# Estimates from a network trained on simulations for known or invented materials (not first-principles results)

Crystal; Space group; Theory; Volume-specific absorption cross-section σ_abs/V of a small sphere in H₂O (700–1350 nm) [μm²/μm³]
CMgSi3Y8; P3_1, #144; ML-r2SCAN; 6.64
YRuSi3; I4mm; ML-r2SCAN; 4.23